Surrogate-model predictions

Q: What does surrogate r2SCAN+rVV10 give for F-43m NiMnSb(110) on P42/mnm MgF2(110) (remark: this method failed a lab check: work of separation)?
A: The work of separation is 0.5 J/m².

Task: estimate the surrogate r2SCAN+rVV10 result for HfSi(210) with a NiGe(011) overlayer.
Answer: work of separation 2.58 J/m²

Task: estimate the surrogate r2SCAN+rVV10 result for PdSb2(110) with a PrPt2(110) overlayer.
Answer: work of separation 2.45 J/m²

Task: estimate the surrogate r2SCAN+rVV10 result for CuInTe2(103) with a CsH(110) overlayer.
Answer: work of separation 0.74 J/m²

Task: estimate the surrogate r2SCAN+rVV10 result for Ti3Ge(110) with a NbP(001) overlayer.
Answer: work of separation 3.81 J/m²

Q: What does surrogate r2SCAN+rVV10 give for WC(10-10) with a Sr(10-11) overlayer?
A: The work of separation is 2.63 J/m².

Task: estimate the surrogate r2SCAN+rVV10 result for Zr3Al3C5(0001) with a Sn(100) overlayer.
Answer: work of separation 1.97 J/m²

Q: What does surrogate r2SCAN+rVV10 give for Pm-3m ErMg(111) on P42/mnm GeO2(101) (remark: this method failed a lab check: work of separation)?
A: The work of separation is 4.15 J/m².

Q: What does surrogate r2SCAN+rVV10 give for HgIn(01-12) with a Ru(0001) overlayer?
A: The work of separation is 2.9 J/m².

Task: estimate the surrogate r2SCAN+rVV10 result for Sb2Te(0001) with a V6Si5(011) overlayer.
Answer: work of separation 1.64 J/m²

Task: estimate the surrogate r2SCAN+rVV10 result for the Zn(0001)/BaO-terminated BaZrO3(001) (cubic perovskite structure) interface (remark: this method failed a lab check: a work of adhesion's change between two substrates).
Answer: work of separation 0.79 J/m²

Task: estimate the surrogate r2SCAN+rVV10 result for C2/m Pt3Si(11-1) on P63/mmc Ti3AlC2(0001).
Answer: work of separation 5.1 J/m²

Q: What does surrogate r2SCAN+rVV10 give for Ta(110) with a Sb(01-15) overlayer?
A: The work of separation is 2.59 J/m².

Q: What does surrogate r2SCAN+rVV10 give for I4/mmm Y2BiO2(001) on Fm-3m Cu(111)?
A: The work of separation is 2.85 J/m².

Q: What does surrogate r2SCAN+rVV10 give for P213 PdGa(110) on I4/mmm SnF4(001) (remark: this method failed a lab check: work of separation)?
A: The work of separation is 0.75 J/m².

Task: estimate the surrogate r2SCAN+rVV10 result for MgB7(010) with a LaYO3(001) overlayer.
Answer: work of separation 1.99 J/m²